Q: What does ML-r²SCAN+rVV10 with HSE06 band edges give for the P63/mmc MnBi(10-10)/P21/c ZrO2(110) interface (remark: this method failed a lab check)?
A: The Ec − EF at the interface is 1.43 eV.

Task: estimate the ML-r²SCAN+rVV10 with HSE06 band edges result for the Pnma Ru2Si(001)/Pnma MoO3(100) interface (remark: this method failed a lab check).
Answer: Ec − EF at the interface 0.21 eV